NbAs(001) covered by NbTe4(100) by ML-r2SCAN+rVV10 → contact potential difference (CPD) 0.69 eV
MnPt(110) covered by Mg(0001) by ML-r2SCAN+rVV10 → contact potential difference (CPD) -0.76 eV
I4/mcm CuAl2(110) on Im-3m Fe(110) by ML-r2SCAN+rVV10 → contact potential difference (CPD) -0.55 eV
Pm-3n Nb3Au(111) on Pm-3m Cu3Au(111) by ML-r2SCAN+rVV10 → contact potential difference (CPD) -1.00 eV
TiAl(001) covered by ScS(100) by ML-r2SCAN+rVV10 → contact potential difference (CPD) -1.87 eV
TaNi3(010) covered by Nb2AlC(0001) by ML-r2SCAN+rVV10 → contact potential difference (CPD) 0.06 eV
Zr5Ge3(10-10) covered by TiSi2(010) [Cmcm] by ML-r2SCAN+rVV10 → contact potential difference (CPD) 1.54 eV
cubic TaN(100) covered by ZrGe(001) by ML-r2SCAN+rVV10 → contact potential difference (CPD) 0.64 eV